Estimated by a model fitted to DFT

estimated r2SCAN run on cadmium telluride (CdTe), interstitial Co (Coᵢ) diffusion, doubly positive finished: migration barrier = 0.49 eV
ML-predicted r2SCAN run on InGaAs2 (P-4m2), Cd migration by the interstitial mechanism, ordered zinc-blende, charge +2 finished: migration barrier = 0.7 eV
surrogate r2SCAN run on Ir (Fm-3m), Pt migration by the vacancy mechanism, fcc, on Ir's site, paired with a vacancy of Ir finished: migration barrier = 2.57 eV
ML-predicted r2SCAN run on AlN (P63mc), Ni migration by the interstitial mechanism, wurtzite, charge +1 finished: migration barrier = 1.06 eV